Surrogate-model predictions

zincblende indium monophosphide (F$\bar{4}$3m), Ru$_{i}$ migration, 2+ charge state | ML-estimated r2SCAN | migration barrier: 1.34 eV
monoclinic hafnium(IV) oxide (P2$_1$/c), As$_{i}$ migration, 1+ charge state | ML-predicted r2SCAN | migration barrier: 2.77 eV